Neural-network predictions for known or invented materials (not first-principles results)

When a (331) slab of antifluorite dipotassium sulfide is calculated with ML-DFT-r2SCAN, the specific surface energy is 0.27 J m-2.

When BaMg4Ag2 [Pnma] is calculated with ML-DFT-r2SCAN, the ΔH_f is -0.16 eV per atom.

We ran ML-r2SCAN+rVV10 on the ZrRh3(100)/trigonal SiO2(10-10) interface (remark: this method failed a lab check) and found that its W_sep is 3.20 J m-2.

We ran ML-HSE06 + SOC on In0.8125Al0.1875As/In0.75Al0.25As0.0625P0.9375 on In0.375Ga0.625As(001) (remark: this method failed a lab check) and found that its valence band offset ΔE_v (positive if lower in In0.75Al0.25As0.0625P0.9375) is 0.57 eV.

When Pt2Si on ZnTe(110) is calculated with ML-DFT-r2SCAN, the interface energy E_int is 1.03 J m-2.

We ran ML-HSE06 + SOC on the In0.6875Ga0.3125P/In0.375Ga0.625As heterojunction on a (110) GaAs substrate (remark: this method failed a lab check) and found that its conduction band offset ΔE_c (positive if lower in In0.6875Ga0.3125P) is -0.30 eV.

When NdNiC2 [Amm2] is calculated with ML-DFT-r2SCAN, the plasma frequency ω_p is 3.21 eV.

We ran ML-r2SCAN+rVV10 on Tl2ZnGeS4 [I-42m] and found that its electron band mass is 0.40 m₀.

When a (112) slab of YNi3Zn9 [C2/m] is calculated with ML-r2SCAN+rVV10, the E_vac − E_F is 4.20 eV.

We ran ML-DFT-r2SCAN on Na2MoO3 [P21/c] (remark: without LO-TO splitting) and found that its highest phonon wavenumber at q = 0 (without LO–TO splitting) is 694 cm⁻¹.

We ran ML-DFT-HSE06 on CrMnO4 [Imma] and found that its ε_∞ is 6.65.

We ran ML-DFT-r2SCAN on LaPtGaSn2 [I-4m2] and found that its plasma frequency ω_p is 3.48 eV.

When Zn3Te4 [R-3m] is calculated with ML-DFT-HSE06, the predicted band-gap energy is 0.00 eV.

When Pnma CuSbS2(001) on C2/m In2Ge2O7(010) is calculated with ML-r2SCAN+rVV10 (remark: this method failed a lab check), the W_sep is 0.85 J m-2.

When NbPt8Ga2 [C2/m] is calculated with ML-DFT-r2SCAN, the ΔH_f is -0.52 eV per atom.

When Sr on Na's site in NaLiHfF6 [Pmmn] is calculated with ML-DFT-HSE06 (remark: further charges may be stable), the acceptor level (0/-1) above E_v is 8.74 eV.

When Ba2MgWO6(100) grown on TaON(100) is calculated with ML-r2SCAN+rVV10 with HSE06 band edges, the valence band offset ΔE_v (positive if lower in TaON) is -0.59 eV.

When ScIn6GaO12 [C2/m] is calculated with ML-DFT-HSE06, the predicted band-gap energy is 3.08 eV.

We ran ML-r2SCAN+rVV10 with HSE06 band edges on NbSe2/PbI2 monolayer (remark: this method failed a lab check) and found that its n-type SBH is 1.51 eV.

When C7H4FeBr2O6 [Pna21] is calculated with ML-r2SCAN+rVV10, the electron band mass is 10.6 m₀.

We ran ML-HSE06 + SOC on In0.75Al0.25P/GaSb on GaAs(001) (remark: this method failed a lab check) and found that its conduction band offset ΔE_c (positive if lower in In0.75Al0.25P) is -0.02 eV.

We ran ML-r2SCAN+rVV10 with HSE06 band edges on the point defect Al_Mg in SrMg2Bi2 [P-3m1] (remark: further charges may be stable) and found that its acceptor level (0/-1) above E_v is 1.11 eV.

We ran ML-DFT-r2SCAN on a dilute Si solute in Cr [Im-3m] and found that its solution energy relative to the elemental solute is -0.51 eV.

When monolayer ZrSe2 on Ni(100) is calculated with ML-r2SCAN+rVV10 with HSE06 band edges (remark: this method failed a lab check), the n-type SBH is 0.32 eV.